Estimates, from a fitted model

# ML-estimated total thermal conductivity [W m⁻¹ K⁻¹]; ML-estimated Debye temperature Θ_D [K]; ML-estimated incompressibility [GPa]
Ca2NdAl5Se4O7 2.45 366 73
Ba4ErB3Se10 0.72 189 32
KGaTe2 1.27 164 20
BeP2Ge 56 554 90
Cd0.97Zn0.03Te 3.52 161 41
BiAsTe3 1.00 167 39
NaSn2Cl5 0.60 177 19
KSr(WO4)2 2.23 284 63
P10Ag4Ge 1.70 334 70
Hf3SiS8 2.02 258 57
Li0.03Tl2Ag0.97I3 0.217 106 19
OsC5ClO5 4.34 214 14
LiHfSn 11.1 292 80
K2Ga2P2W4O21 2.24 334 54
MoReIr 37.4 415 330
Re3Sb7 5.6 288 130